Machine-learning estimates, not calculations

film of cubic RuAl(110) on cubic Al(110) | ML-predicted r²SCAN+rVV10 | ideal work of separation: 3.71 J m-2
film of rhombohedral RbSmSe2(10-14) on orthorhombic BiTaO4(100) | ML-predicted r²SCAN+rVV10 | ideal work of separation: 0.92 J m-2
film of cubic LaPt2(111) on orthorhombic Cs2P3(001) | ML-predicted r²SCAN+rVV10 (remark: this method failed a lab check: work of separation) | ideal work of separation: 0.98 J m-2
Pnma LaAsTe(101) on Fm-3m SnF3(100) | ML-predicted r²SCAN+rVV10 | ideal work of separation: 0.48 J m-2
P63/mmc Re(0001) on P42/mnm TiO2(101) | ML-predicted r²SCAN+rVV10 (remark: this method failed a lab check: work of separation) | ideal work of separation: 1.91 J m-2
film of trigonal Nd2O2S(0001) on rhombohedral RbHoO2(10-14) | ML-predicted r²SCAN+rVV10 | ideal work of separation: 0.94 J m-2
Pnma SrRuO3(100) on P213 FeSi(110) | ML-predicted r²SCAN+rVV10 (remark: this method failed a lab check: work of separation) | ideal work of separation: 2.27 J m-2
R-3m KPrO2(10-14) on P-3m1 Mg3Nb6O11(11-20) | ML-predicted r²SCAN+rVV10 | ideal work of separation: 1.17 J m-2
film of rhombohedral Ti5Al2C3(0001) on orthorhombic YAlO3(001) | ML-predicted r²SCAN+rVV10 (remark: this method failed a lab check: work of separation) | ideal work of separation: 2.5 J m-2
P-6m2 TaN(10-10) on Fm-3m CeO2(111) | ML-predicted r²SCAN+rVV10 (remark: this method failed a lab check: work of separation) | ideal work of separation: 1.3 J m-2
film of trigonal V6C5(0001) on W(111) (Im-3m) | ML-predicted r²SCAN+rVV10 | ideal work of separation: 5.03 J m-2
Pmn21 AgCd2GaS4(100) on Cmce KO(010) | ML-predicted r²SCAN+rVV10 | ideal work of separation: 0.73 J m-2